# Learned estimates of DFT results for real and hypothetical materials (not first-principles results)

O2RhBi4 (space group C2/m) by ML-r2SCAN → α$_s$ (opaque sample) 55.3 %
MgZn6Ga2Ag4Pd4 (space group C2/m) by ML-r2SCAN → α$_s$ (opaque sample) 25.0 %
SrLa2Si (space group I-42m) by ML-r2SCAN → α$_s$ (opaque sample) 46.0 %
Nb6NiBiRu (space group P-421m) by ML-r2SCAN → α$_s$ (opaque sample) 35.9 %
tetragonal Mo$_5$P$_2$V (space group I4/mmm) by ML-r2SCAN → α$_s$ (opaque sample) 35.7 %
cubic GaTeZn (space group F-43m) by ML-r2SCAN → α$_s$ (opaque sample) 47.8 %
orthorhombic B$_4$C$_4$Ta$_7$ (space group Immm) by ML-r2SCAN → α$_s$ (opaque sample) 44.3 %
orthorhombic CaGa$_4$Si$_2$ (space group Fddd) by ML-r2SCAN → α$_s$ (opaque sample) 37.4 %
triclinic GeO$_3$Sb$_2$Y$_6$ (space group P1) by ML-r2SCAN+rVV10 → α$_s$ (opaque sample) 65.2 %
tetragonal AgCuFSe (space group P4/nmm) by ML-r2SCAN → α$_s$ (opaque sample) 59.4 %
tetragonal MgNb$_2$Pd$_3$ (space group P4/mmm) by ML-r2SCAN → α$_s$ (opaque sample) 33.3 %
orthorhombic Cu$_9$La$_3$Zr$_2$ (space group Immm) by ML-r2SCAN → α$_s$ (opaque sample) 36.0 %